Neural-network predictions for materials that may not exist (not first-principles results)

With ML-r²SCAN, we obtain for Zr3Np3Te6Rh10 (space group P-4m2) a rigidity modulus of 46 GPa.
Calculations on orthorhombic In₂Ba₄O (space group Cmmm) with ML-r²SCAN yield a rigidity modulus of 15 GPa.
Calculations on tetragonal VAlGeO₆ (space group I-42d) with ML-r²SCAN yield a rigidity modulus of 58 GPa.
Calculations on orthorhombic AlBaLiP₂ (space group Cmcm) with ML-r²SCAN yield a rigidity modulus of 34 GPa.
Calculations on hexagonal Ir₆Cu₃Ti₁₂O₃₈ (space group P6₃/mcm) with ML-r²SCAN yield a rigidity modulus of 71 GPa.
With ML-r²SCAN, we obtain for hexagonal SnAgHo (space group P6₃mc) a rigidity modulus of 47 GPa.
Calculations on rhombohedral Al₅NbPt₂ (space group R-3) with ML-r²SCAN yield a rigidity modulus of 80 GPa.
Calculations on monoclinic Pt₂Mo₆Fe₃VNb₈ (space group P2/m) with ML-r²SCAN yield a rigidity modulus of 88 GPa.